Machine-learning estimates, not calculations

monoclinic HfO2, V_O-Cu_i complex by surrogate HSE06 → binding energy (positive if they attract) (v_O(-1) + Cu_i(-1) → v_O–Cu_i(-2)) 1.42 eV